Within ML-r2SCAN, MoW/amorphous Al₂O₃ (remark: a learned potential made the glass) is found to have an unrelaxed work of adhesion of 2.3 J/m².